A fitted model's guesses for real and hypothetical materials (not calculations).

AgMg2InS4 in I-42m / ML-r2SCAN meta-GGA / vibrational contribution to the free energy at 1000 K: -365 meV atom⁻¹
monoclinic TaCr₂NiB₂ in P2₁/m / ML-r2SCAN meta-GGA / vibrational contribution to the free energy at 1000 K: -215 meV atom⁻¹
hexagonal RbMgSb in P6̄m2 / ML-r2SCAN+rVV10 / vibrational contribution to the free energy at 1000 K: -494 meV atom⁻¹
rhombohedral Ga₃S₄ in R3̄m / ML-r2SCAN+rVV10 / vibrational contribution to the free energy at 1000 K: -354 meV atom⁻¹
rhombohedral In₂ZnFeO₆ in R3 / ML-r2SCAN+U / vibrational contribution to the free energy at 1000 K: -240 meV atom⁻¹
monoclinic K₂Ni₃P₄O₁₂F₄ in P2₁/c / ML-r2SCAN meta-GGA / vibrational contribution to the free energy at 1000 K: -190 meV atom⁻¹
monoclinic Ni₄GeB in C2/c / ML-r2SCAN meta-GGA / vibrational contribution to the free energy at 1000 K: -304 meV atom⁻¹
triclinic Ba₅B₄SO₁₄ in P1̄ / ML-r2SCAN meta-GGA / vibrational contribution to the free energy at 1000 K: -204 meV atom⁻¹
monoclinic Ag₂ZnSiSe₃S in Cm / ML-r2SCAN+rVV10 / vibrational contribution to the free energy at 1000 K: -440 meV atom⁻¹
Cu2ZnSiS4 in I-42m / ML-r2SCAN meta-GGA / vibrational contribution to the free energy at 1000 K: -324 meV atom⁻¹
NaHoP4O12 in C2/c / ML-r2SCAN meta-GGA / vibrational contribution to the free energy at 1000 K: -149 meV atom⁻¹
cubic CeOs₄P₁₂ in Im3̄ / ML-r2SCAN meta-GGA / vibrational contribution to the free energy at 1000 K: -252 meV atom⁻¹
orthorhombic Au₂AgGa in Pnma / ML-r2SCAN meta-GGA / vibrational contribution to the free energy at 1000 K: -555 meV atom⁻¹
triclinic Mg₂Sn₄BiTe₃ in P1 / ML-r2SCAN+rVV10 / vibrational contribution to the free energy at 1000 K: -522 meV atom⁻¹
trigonal SrGaTeO₆ in P3̄1c / ML-r2SCAN meta-GGA / vibrational contribution to the free energy at 1000 K: -240 meV atom⁻¹
monoclinic PrNbO₄ / ML-r2SCAN meta-GGA / vibrational contribution to the free energy at 1000 K: -233 meV atom⁻¹
monoclinic CaGe₄O₉ in P2₁ / ML-r2SCAN meta-GGA / vibrational contribution to the free energy at 1000 K: -188 meV atom⁻¹
BaAg2AcSeS3 in P1 / ML-r2SCAN meta-GGA / vibrational contribution to the free energy at 1000 K: -482 meV atom⁻¹
Ca6Y2Al4O15 in C2 / ML-r2SCAN meta-GGA / vibrational contribution to the free energy at 1000 K: -213 meV atom⁻¹
monoclinic ZnGe₂Sb₂ in C2/m / ML-r2SCAN+rVV10 / vibrational contribution to the free energy at 1000 K: -455 meV atom⁻¹
monoclinic LaPtORh₂ in C2/m / ML-r2SCAN meta-GGA / vibrational contribution to the free energy at 1000 K: -396 meV atom⁻¹
triclinic CaTi(CO₃)₂ in P1 / ML-r2SCAN meta-GGA / vibrational contribution to the free energy at 1000 K: -136 meV atom⁻¹
rhombohedral MgAu₂S₂O₆F₆ in R3̄ / ML-r2SCAN+rVV10 / vibrational contribution to the free energy at 1000 K: -234 meV atom⁻¹
cubic Nb₆Ir₁₆Si₇ in Fm3̄m / ML-r2SCAN meta-GGA / vibrational contribution to the free energy at 1000 K: -369 meV atom⁻¹